Surrogate-model predictions

[surrogate r2SCAN+rVV10] Mo (100)/PtS₂ (0001) interface (remark: this method failed a lab check: work of separation): work of separation per unit area = 2.96 J/m2
[surrogate r2SCAN+rVV10] YH₂ (111)/CuAlS₂ (110) interface (remark: this method failed a lab check: work of separation): work of separation per unit area = 1.09 J/m2